Estimates for ideal, clean interfaces

compound & theory & remark & separation work [J/m2] \\
\hline
P63/mmc Mg(10-11) on P63/mmc Tb(10-10) & estimated r2SCAN+rVV10 & - & 1.76 \\
Pm-3m YPt3(110) on top of Fm-3m Al(100) & estimated r2SCAN+rVV10 & - & 4.62 \\
Pbcn FeAl3Si2(100) on Ibam SiSe2(100) & estimated r2SCAN+rVV10 & this method failed a lab check: work of separation & 0.44 \\
Pm-3m RuAl(110) on P3m1 CuScS2(11-20) & estimated r2SCAN+rVV10 & this method failed a lab check: work of separation & 2.08 \\
Pm-3m Fe4N(111) on F-43m InSb(110) & estimated r2SCAN+rVV10 & this method failed a lab check: work of separation & 2.18 \\
I4/mmm Pt2Si(112) on top of R-3m NaYS2(0001) & estimated r2SCAN+rVV10 & this method failed a lab check: work of separation & 0.5 \\
R-3m B13C2(01-15) on top of P-6m2 WC(10-10) & estimated r2SCAN+rVV10 & - & 4.4 \\
I-4 Zr3Te(100) on top of Fm-3m KF(100) & estimated r2SCAN+rVV10 & this method failed a lab check: work of separation & 0.63 \\
Fm-3m LiBr(100) on top of P63/m Si3N4(10-10) & estimated r2SCAN+rVV10 & - & 1.2 \\
Fm-3m KCl(110) on top of Fm-3m KH(110) & estimated r2SCAN+rVV10 & - & 0.29 \\
P63/mmc Mo2GaC(0001) on top of P-4m2 Ga2AsP(100) [zincblende (110)] & estimated r2SCAN+rVV10 & this method failed a lab check: work of separation & 3.26 \\
P4/nmm BaZrN2(001) on top of P-3m1 Li2CeP2(0001) & estimated r2SCAN+rVV10 & - & 0.93 \\